| Compound | Space group | System | Theory | Remark | Result |
|---|---|---|---|---|---|
| amorphous Y₂₃Hf₉.₃Si₄.₈O₆₂.₈ | - | - | ML-r2SCAN+rVV10 | a learned potential made the glass | Young modulus 117 GPa |
| trigonal ScNi₂Al₂Si | P3m1 | - | ML-r²SCAN | - | predicted Eg 0.00 eV |
| monoclinic Mo₈C₃OS₃ | Cm | - | ML-r²SCAN | - | ħω_p 3.01 eV |
| orthorhombic NbOF₃ | Cmcm | H at an interstitial site (Hᵢ), under the most favorable growth conditions for the defect | ML-r2SCAN+rVV10 with HSE06 band edges | further charges may be stable | defect formation energy E^f for a mid-gap Fermi level -1.22 eV |
| Mn5Ge | Cmmm | (100) surface | an ML model of the study of adsorption in HSE06 (starting from r2SCAN's structures) | - | ΔE_ads(CO) at the HSE06 level -1.78 eV |
| cubic ordered CoIn₀.₅Ga₀.₅(210) surface | Fm3̄m | - | ML-RPBE | - | hydrogen adsorption energy calculated with the RPBE functional -0.38 eV |
| monoclinic Sc₃Ta₂InGaSi(001) surface | P2₁/m | - | ML-r²SCAN | - | WF 3.77 eV |
| amorphous AlTeS (atomic ratio Al:Te:S = 8:65:27) | - | - | ML-r2SCAN with HSE06's shift | a learned potential made the glass; this method failed a lab check | predicted Tauc optical gap 0.60 eV |
| solid solution of antimony in titanium at a temperature of 800 K | - | - | ML-r²SCAN | - | segregation free energy at grain boundaries (ΔF_seg) -0.30 eV |
| monolayer WSi2N4 on Os(0001) | - | - | ML-r2SCAN+rVV10 with HSE06 band edges | this method failed a lab check | barrier height ΦBn 1.63 eV |
| NiAl(110)/W₅Si₃(101) interface | - | - | ML-r2SCAN+rVV10 | this method failed a lab check | interface separation energy 3.51 J m⁻² |
| monoclinic ScGaTe₂Se | P2₁/m | Te monovacancy (VTe) | ML-r2SCAN with HSE06 band edges | further charges may be stable | charge-state transition level (0/-) referenced to the VBM 0.92 eV |